Surrogate-model predictions (not calculations)

Calculations on orthorhombic O12Pd3SrW3 [Imma, no. 74] with ML-r²SCAN+U yield a stiffness matrix element C33 of 281 GPa.
With ML-r2SCAN, we obtain for tetragonal CoPt5V4 [P4/mmm, no. 123] a solar absorptance of an opaque sample of 35.6 %.